Properties predicted by machine learning for real and hypothetical materials (not calculations).

Formula & Space group & Theory & E_onset (direct absorption, α = 10/μm) [eV] \\
\hline
CuRaS2Se19Y & R3m, No. 160 & ML-r²SCAN+rVV10 shifted to the HSE06 gap & 2.1 \\
Be9N2O6 & P6_3/mmc, No. 194 & ML-r²SCAN shifted to the HSE06 gap & 7.7 \\
NaZrTl2BiAs2S8 & C2/c & ML-r²SCAN shifted to the HSE06 gap with spin–orbit coupling & 2.3 \\
O5Se2Ti2Y2 & I4/mmm, No. 139 & ML-r²SCAN shifted to the HSE06 gap & 3.0 \\